Machine-learning estimates for materials that may not exist

ML-r²SCAN gives a neutral Ru vacancy in FeRu7 in P-6m2 (Ru-rich) a formation energy E_f of 2.46 eV.